Machine-learning estimates, not calculations

With ML-r²SCAN+rVV10, we obtain for YGe(111) deposited on TiSi2(010) [Cmcm] a work of separation of 2.58 J/m².